Estimates, from a fitted model

For each compound: ML-estimated static dielectric constant; ML-estimated formation enthalpy [eV atom⁻¹]; ML-estimated indentation hardness [GPa]; ML-estimated modulus of compression [GPa]
Al0.9In0.1N: 10, -1.47, 15.7, 190
TiMgK<sub>2</sub>O<sub>4</sub>: 8, -2.77, 3.92, 60
RbLaNb2S7: 29, -1.46, 2.28, 34
Ga<sub>0.89</sub>In<sub>0.11</sub>N (P6<sub>3</sub>mc): 10, -0.63, 14.0, 180
V<sub>2</sub>Ca<sub>2</sub>BaO<sub>8</sub>: 14, -3.07, 4.77, 78
Ti<sub>0.76</sub>Ge<sub>0.24</sub>PbO<sub>3</sub>: 120, -2.31, 4.52, 79
HoAsS<sub>4</sub>: 11, -1.00, 2.37, 45
HgGa<sub>5</sub>NdO<sub>10</sub>: 13, -2.24, 8.6, 140
Ba<sub>1.96</sub>Ce<sub>0.018</sub>TbNbCu<sub>0.04</sub>O<sub>6.04</sub> (I4/m): 37, -3.38, 8.0, 140
Sr<sub>1.5</sub>Ca<sub>1.5</sub>LaNb<sub>3</sub>O<sub>12</sub>: 35, -3.28, 6.9, 110
NdTiNbO6 (Pnma): 39, -3.34, 7.3, 140
HfYO<sub>3</sub>: 17, -3.75, 12.7, 170
NaAgMo<sub>0.9</sub>Te<sub>0.1</sub>O<sub>4</sub>: 8, -1.64, 2.25, 59
DyO<sub>6</sub>SbTi: 19, -2.88, 8.0, 160
Sc<sub>4</sub>TeO<sub>8</sub>: 16, -3.26, 9.2, 150
CeNa<sub>3</sub>O<sub>3</sub>: 14, -2.45, 3.40, 64